Hf₄O₅Se₁₅Sn₁₂ (#84) / ML-r2SCAN meta-GGA / static dielectric constant 40
C7H10FN3O3S (P-1) / ML-r2SCAN and r2SCAN+rVV10 / static dielectric constant 4.0
GaO₆TaZr (#60) / ML-HSE06 hybrid DFT / static dielectric constant 33
O₂₄Ti₇Zr₅ (#7) / ML-r2SCANh / static dielectric constant 40
NiTiO3 (R-3) / ML-r2SCAN meta-GGA / static dielectric constant 19
FrAgZrSe3 (Cmcm) / ML-r2SCAN meta-GGA / static dielectric constant 51
LiS₃SeTl (#14) / ML-r2SCAN meta-GGA / static dielectric constant 19
Np₃O₂₄Pu₃Sr₁₀ (#2) / ML-r2SCAN+rVV10 and HSE06 / static dielectric constant 16